Calculated results with some random noise added

## β-Ga2O3 (space group C2/m, #12), defect pair of a S-on-O substitution and a Zn-on-Ga substitution
approximate DFT-HSE06 results
(+/3+) CTL below the CBM: 2.45 eV

## ordered Hf0.5Zr0.5O2 (space group Pc, #7), defect pair of a Ti-on-Hf substitution and H at an interstitial site, an ordered alloy
approximate DFT-HSE06 results
(+/2+) CTL above the VBM: 0.9 eV

## zinc-blende InP (space group F-43m), O on P's site
approximate DFT-HSE06 results
donor ionization energy (0/+): 0.17 eV

## HfO2 (space group Pca2_1, #29), defect pair of a vacancy on the O sublattice and H at an interstitial site
approximate DFT-HSE06 results
association energy for (V_O–H_i)′′′ formed from V_O′′ + H_i′ (positive = bound): 0.7 eV

## wurtzite AlN (space group P6_3mc, #186), defect pair of a Ge-on-Al substitution and a Mg-on-Al substitution
approximate DFT-HSE06 results
(0/+) CTL above the VBM: 0.7 eV

## alpha-Al2O3 (space group R-3c), N on O's site next to Y on Al's site
approximate DFT-HSE06 results
association energy for (N_O–Y_Al)′ formed from N_O′ + Y_Al× (positive = bound): -0.15 eV

## hexagonal La2O3, C-on-O substitution
approximate DFT-HSE06 results
remark: the host may rearrange around C_O(+2)
(0/2+) CTL above the VBM: 3.42 eV

## BN (space group F-43m), C on B's site next to C on N's site
approximate DFT-HSE06 results
remark: at or just beyond a band edge in HSE06
(2-/0) CTL below the CBM: -0.15 eV

## alpha-quartz SiO2, defect pair of a Zr-on-Si substitution and Li at an interstitial site
approximate DFT-HSE06 results
association energy for (Zr_Si–Li_i)• formed from Zr_Si× + Li_i• (positive = bound): 0.12 eV

## MgO (space group Fm-3m, #225), defect pair of a Sc-on-Mg substitution and a Sc-on-Mg substitution
approximate DFT-HSE06 results
(0/+) CTL above the VBM: 6.17 eV

## α-quartz GeO2 (space group P3121), Al on Ge's site next to a vacancy of O
approximate DFT-HSE06 results
association energy for (Al_Ge–V_O)× formed from Al_Ge′ + V_O• (positive = bound): 1.23 eV

## ZnGaInO4 (space group P2/m, #10), defect pair of a Hf-on-In substitution and a vacancy on the Ga sublattice, an ordered alloy
approximate DFT-HSE06 results
remark: Hf_In–v_Ga can rearrange into a lower defect; v_Ga can rearrange into a lower defect
association energy for (Hf_In–V_Ga)′′ formed from Hf_In• + V_Ga′′′ (positive = bound): 0.71 eV

## wurtzite GaN (space group P6_3mc, #186), defect pair of a C-on-Ga substitution and a Ca-on-Ga substitution
approximate DFT-HSE06 results
association energy for neutral defects (positive = bound): 4.32 eV

## monoclinic ZrO2 (space group P2_1/c, #14), defect pair of a N-on-O substitution and a Sr-on-Zr substitution
approximate DFT-HSE06 results
remark: N_O–Sr_Zr(+5) may not be converged; the host may rearrange around Sr_Zr(0)
association energy for (N_O–Sr_Zr)••••• formed from N_O••••• + Sr_Zr× (positive = bound): 1.06 eV

## zinc-blende GaP (space group F-43m, #216), defect pair of a Mg-on-Ga substitution and H at an interstitial site
approximate DFT-HSE06 results
association energy for (Mg_Ga–H_i)′′ formed from Mg_Ga′ + H_i′ (positive = bound): -0.06 eV

## SiC (space group P63mc), N migration by the vacancy mechanism, 4H, on Si's site, paired with a vacancy of Si, charge -2, unpaired electrons: 1
approximate DFT-r2SCAN results
E_mig within the (0 0 1) plane: 5.94 eV